# Output of a DFT surrogate for possibly hypothetical materials

With ML-HSE06 hybrid DFT, we obtain for AgTlF₄ (P3₁21) a predicted electronic band gap of 1.45 eV.
With ML-r²SCAN+U+rVV10, we obtain for Li₁₆Mn₈Sn₁₂O₃₃ (P3̄m1) a G of 36.6 GPa.
Calculations on Al₅Ge₃ (I4/mcm) with ML-r2SCAN meta-GGA yield an average linear thermal expansion coefficient at 300 K of 18.9 ppm/K.
With ML-r2SCAN meta-GGA, we obtain for Sc₂Ge₂O₇ (C2/c) a static dielectric constant ε0 of 11.0.
With ML-r2SCAN meta-GGA, we obtain for Zr2V4Mg3N3 (C2/c) a plasma frequency of 1.81 eV.
Calculations on a Ca₂Fe₃Ni₄P(112) slab (P4̄m2) with ML-r2SCAN meta-GGA yield an E_surf of 1.41 J m-2.
With ML-r2SCAN meta-GGA, we obtain for amorphous In66P19Si15 oxide (remark: a learned potential made the glass) a static k value of 11.6.
With ML-r2SCAN meta-GGA, we obtain for dolomite-type CaSn(BO₃)₂ an average linear thermal expansion coefficient at 300 K of 5.5 ppm/K.
Calculations on Rb₁₀Li₁₅Sc₇Br₄₆ (P1̄) with ML-r²SCAN+rVV10 yield an effective mass of electrons of 16.8 m₀.
Calculations on GeW₇S₁₆ (Cm) with ML-HSE06 hybrid DFT yield a predicted electronic band gap of 0.52 eV.
With ML-r²SCAN+rVV10 with HSE06 band edges, we obtain for 1L-TiS₃ in contact with AuIn₂ (111) (remark: this method failed a lab check) a Schottky barrier Φn of 0.17 eV.
With ML-r2SCAN meta-GGA, we obtain for a Ga₃Fe₂Cu₂Pd₉(100) slab (P4/mmm) an E_surf of 1.65 J m-2.